Surrogate-model predictions

Calculations on the 1NN complex of the Fe_Zr substitutional defect with Al occupying one Hf site in Hf0.5Zr0.5O2 in hafnia's polar orthorhombic form, with Hf and Zr in alternate (001) planes with ML-HSE06 (remark: shallow levels aren't counted) yield a transition level above valence band (-2/-3) of 3.38 eV. Calculations on a single Li interstitial immediately neighbouring a single Mg atom replacing C in diamond with estimated HSE06 yield a reaction energy gain for Mg_C(0) + Li_i(+1) → Mg_C–Li_i(+1) of 2.72 eV.